Neural-network predictions for real and hypothetical materials (not simulated directly)

* C-terminated tungsten carbide-type WC (0001)–Bi (0001) interface: ML-r2SCAN+rVV10 (remark: this method failed a lab check) reversible work per unit area to separate the interface into two free surfaces 1.60 J/m^2
* MnP-type NiSi (210)–Ca (111) interface: ML-r2SCAN+rVV10 (remark: this method failed a lab check) reversible work per unit area to separate the interface into two free surfaces 2.48 J/m^2
* wurtzite-type AlN (11−20)–CuPd (110) interface: ML-r2SCAN+rVV10 (remark: this method failed a lab check) reversible work per unit area to separate the interface into two free surfaces 2.12 J/m^2
* Zr-terminated orthorhombic perovskite-type CaZrO3 (010)–CuPd (110) interface: ML-r2SCAN+rVV10 (remark: this method failed a lab check) reversible work per unit area to separate the interface into two free surfaces 1.42 J/m^2
* rock salt-type CaO (110)–Sr (111) interface: ML-r2SCAN+rVV10 (remark: this method failed a lab check) reversible work per unit area to separate the interface into two free surfaces 1.26 J/m^2
* Mo-terminated A15-type Mo3Si (110)–Pb (001) interface: ML-r2SCAN+rVV10 (remark: this method failed a lab check) reversible work per unit area to separate the interface into two free surfaces 2.34 J/m^2
* rhombohedral oxyfluoride-type YOF (0001)–Sr (111) interface: ML-r2SCAN+rVV10 (remark: this method failed a lab check) reversible work per unit area to separate the interface into two free surfaces 0.42 J/m^2
* Ti-terminated Mn5Si3-type Ti5Si3 (0001)–Ce (111) interface: ML-r2SCAN+rVV10 (remark: this method failed a lab check) reversible work per unit area to separate the interface into two free surfaces 2.77 J/m^2